Values estimated by a neural network for real and hypothetical materials (not simulated directly).

Q: What does ML-r2SCAN+rVV10 give for Li4Sc2Sb2TeSe7 [P2/m] (at 300 K)?
A: The lattice thermal conductivity κl in the absence of isotopic disorder is 1.59 W/m·K.

Task: estimate the ML-DFT (r2SCAN) result for K3SnPdRh5Se12 [P-1].
Answer: hole effective mass 2.67 m0

Q: What does ML-DFT (r2SCAN) give for Zn2BWClO6 [P-1, no. 2]?
A: The hole effective mass is 4.8 m0.

Q: What does ML-DFT (LDA) give for Si2GeAsSeS [P-4m2, no. 115]?
A: The enthalpy of formation is -0.26 eV/atom.

Q: What does an ML model of a dielectric-dependent hybrid + spin-orbit coupling give for β-Al0.75Ga1.25O3/β-Al1.25Ga0.75O3 on β-Al0.25In0.25Ga1.5O3(001) (remark: this method failed a lab check)?
A: The VBO (β-Al0.75Ga1.25O3 − β-Al1.25Ga0.75O3) is 0.15 eV.

Q: What does ML-DFT (r2SCAN) give for the (111) surface of Nd5Dy4Ru2O18 [P4/nnc] (from the bulk band edges) (remark: 4f levels left out)?
A: The IP is 5.10 eV.

Q: What does ML-DFT (r2SCAN) give for a LuTi/a-HfO2 gate stack (remark: a learned potential made the glass; this method failed a lab check)?
A: The effective work function is 3.33 eV.

Task: estimate the ML-r2SCAN+rVV10 with HSE06 band edges result for TaNi3(010) deposited on Ag2BaS2(0001) (remark: this method failed a lab check).
Answer: Schottky barrier height for electrons 0.11 eV

Task: estimate the ML-r2SCAN+U result for the (20-1) facet of CoV2O6 (cobalt vanadium oxide) [C2/m, no. 12].
Answer: IP 8.31 eV

Task: estimate the ML-r2SCAN+rVV10 result for non-crystalline 78.8TiO2-21.2Y2O3 (mol%) (remark: a learned potential made the glass).
Answer: ρ 4.45 g/cm3

Task: estimate the ML-DFT (r2SCAN) result for the (100) facet of Si8Pt [I4/mmm, no. 139].
Answer: workfunction 4.74 eV

Task: estimate the ML-DFT (r2SCAN) result for Li in Al at 450 K.
Answer: Gibbs free energy of grain boundary segregation -0.23 eV

Task: estimate the ML-DFT (r2SCAN) result for W3Rh on amorphous ZrO2 (remark: a learned potential made the glass; this method failed a lab check).
Answer: effective work function 4.15 eV

Task: estimate the ML-r2SCAN+rVV10 with HSE06 band edges result for Nb2C(100) deposited on ZnO2H2(101) (remark: this method failed a lab check).
Answer: Schottky barrier height for electrons 0.64 eV

Q: What does ML-DFT (r2SCAN) give for a dilute Sc solute in Pd [Fm-3m]?
A: The solution energy E_sol (elemental solute reference) is -3.69 eV.

Q: What does ML-r2SCAN+rVV10 give for Ca4Bi2O(001) on TlErS2(0001) (remark: this method failed a lab check)?
A: The work of interfacial separation is 0.38 J/m^2.

Q: What does ML-r2SCAN+rVV10 give for non-crystalline Ca0.65B0.28Zr0.04Ge0.03O0.605N0.403 (remark: a learned potential made the glass)?
A: The ρ is 2.92 g/cm3.

Q: What does ML-r2SCAN+rVV10 give for Cu(111)/AlF3(01−12) (remark: this method failed a lab check)?
A: The work of separation (WoS) is 0.38 J/m^2.

Task: estimate the ML-hybrid DFT (HSE06) result for Ba3Sc2O5Se [P63/m, no. 176].
Answer: ε_inf 4.13

Task: estimate the ML-r2SCAN+rVV10 result for monolayer MoS2 on Mg(0001).
Answer: unrelaxed W_sep 0.64 J/m^2

Task: estimate the ML-DFT (r2SCAN) result for intermetallic Ca2AgIn [Fm-3m, no. 225].
Answer: plasma frequency ωp 5.22 eV

Q: What does ML-DFT (r2SCAN) give for intermetallic Y3Pt2Ag [Cmmm, no. 65]?
A: The plasma frequency ωp is 5.41 eV.

Task: estimate the ML-r2SCAN with HSE06 band edges result for a Zr-on-La substitution in La2WO6 (lanthanum tungsten oxide) [Pmn21, no. 31] (in the growth regime where the defect forms most readily) (remark: further charges may be stable).
Answer: formation energy (EF = Eg/2) -0.49 eV

Q: What does an ML model of a dielectric-dependent hybrid + spin-orbit coupling give for the NaSbO3/Ba0.5Ca0.5ZrO3 heterojunction on a (001) Ca0.5Pb0.5HfO3 substrate (remark: this method failed a lab check)?
A: The CBO (Ba0.5Ca0.5ZrO3 − NaSbO3) is 2.95 eV.

Task: estimate the ML-r2SCAN with HSE06's shift result for non-crystalline 69.9SiO2-22.7Ta2O5-7.4GeO2 (mol%) (remark: a learned potential made the glass; this method failed a lab check).
Answer: predicted optical band gap Eg from the Tauc plot 5.24 eV

Task: estimate the ML-r2SCAN+rVV10 result for AgAu3S2 [Cmmm].
Answer: bulk modulus 45.6 GPa

Q: What does ML-r2SCAN+rVV10 with HSE06 band edges give for P4/nmm BaHfN2(001) on P-4m2 AlGaAs2(100) [zincblende (110)]?
A: The VBO (BaHfN2 − AlGaAs2) is 0.92 eV.

Q: What does ML-DFT (r2SCAN) give for the (310) facet of Na2Pb2MgO6 (sodium lead magnesium oxide) [C2/m, no. 12] (from the bulk band edges)?
A: The IP is 6.26 eV.

Task: estimate the ML-PBEsol+U result for AgSrF6 (silver strontium fluoride) [P-1, no. 2].
Answer: static dielectric constant κ 11.5

Q: What does an ML model of the study of a defect (r2SCAN, against HSE06's band edges) give for Br on S's site in Ag2CdIn2S5 [Cm] (remark: further charges may be stable)?
A: The E_f(defect) at EF = (EV + EC)/2 for the most favorable chemical potentials is 0.47 eV.

Task: estimate the ML-hybrid DFT (HSE06) result for B13H15N3O2 [P-1, no. 2].
Answer: predicted energy band gap 4.84 eV

Q: What does ML-DFT (r2SCAN) give for the (101) facet of MgTl4Se7 (magnesium thallium selenide) [C2, no. 5]?
A: The IP is 5.30 eV.